Estimates, from a fitted model

For each compound: ML-estimated atomic volume [Å³ per atom]; ML-estimated thermal conductivity [W/(m K)]; ML-estimated shear modulus [GPa]; ML-estimated modulus of compression [GPa]
CeVSi5 16.3 5.1 90 120
Ga0.5Mo0.5SCl3 26 1.20 6.8 12
K6PS5I 31 0.71 8 18
Cu5Rb2H8O6Cl8 15.6 1.53 12 24
Na2Si2Hg3O8 13.6 1.67 27 74
TbNaO2 14.0 4.65 58 90
C25H21Br1.8N1.2O4S 10.9 2.70 5.0 11
TaErSr2O6 14.0 2.60 80 150